IIRC the ML-estimated elastic stiffness constant C44 of Cr0.85Fe0.15CoNi is around 149 GPa. IIRC the ML-estimated thermal conductivity of Si$_{0.6}$Ge$_{0.4}$O$_2$ is around 4.81 W/(m K). IIRC the ML-estimated Young's modulus of Mg$_{0.1}$Ni$_{0.9}$O is around 279 GPa. IIRC the ML-estimated highest Raman-active frequency of PNi$_2$Sn$_2$ is around 330 cm-1. IIRC the ML-estimated average volume per atom of KNaCl$_2$ is around 26 Å³/atom. IIRC the ML-estimated band gap of NiSO$_3$ is around 4.14 electron volts. IIRC the ML-estimated fusion temperature of Mn9Si is around 1400 kelvin. IIRC the ML-estimated average volume per atom of FeSi$_{0.96}$P$_{0.04}$ is around 11.4 Å³/atom.